the Sr₂P₂Se₃O₄ (100) surface (#5) (from the bulk band edges) was studied in ML-hybrid DFT (HSE06), where its ionization potential equals 5.98 eV. AuCu3 on GaN(000-1) was studied in ML-r2SCAN with HSE06 band edges (remark: this method failed a lab check), where its electron barrier equals 2.25 eV. D019 InNi₃ was studied in ML-r2SCAN, quasi-harmonic to first order, where its mean linear thermal expansion at 300 K by r2SCAN equals 13.1 10⁻⁶/K. Within ML-r2SCAN+rVV10, the (110) surface plane of magnesium scandium bismuth sulfide (Mg₄Sc₅Bi₃S₁₆) (#1) is found to have a surface energy of 0.67 J/m2. melt-quenched amorphous Nb₀.₇₈Lu₀.₂₂O₂.₂₈ was studied in ML-r2SCAN with HSE06's shift (remark: a learned potential made the glass; this method failed a lab check), where its estimated Tauc gap equals 4.27 eV. titanium cobalt tungsten oxide (Ti₃Co₂W₄O₁₄) (#31) was studied in ML-r2SCAN+U, where its estimated band gap equals 1.02 eV. Within ML-DFT (r2SCAN), a neutral V_O center in zinc aluminum oxide (ZnAl₃O₅) (#143) (oxygen chemical potential at its upper limit) is found to have a formation energy of 5.81 eV. Within ML-hybrid DFT (HSE06), KLi6AsO6 (C2/c) is found to have an estimated band gap of 5.31 eV. Within ML-r2SCAN with HSE06 band edges, N on O's site in Pb2(BO3)Br (P321) (remark: further charges may be stable) is found to have a transition level above valence band (0/-1) of 1.57 eV. Within ML-r2SCAN+rVV10 with HSE06 band edges, Pt₃Sn(111) deposited on Ga₂O₃(11−20) (corundum type) is found to have an electron barrier of 1.04 eV. Within ML-r2SCAN+rVV10, melt-quenched amorphous Si₀.₇₄Al₀.₂₁B₀.₀₅O₁.₈₇ (remark: a learned potential made the glass) is found to have a Young's modulus of 70 GPa. intermetallic Ca₂RhIr₂ (#71) was studied in ML-DFT (r2SCAN), where its estimated band gap equals 0.00 eV.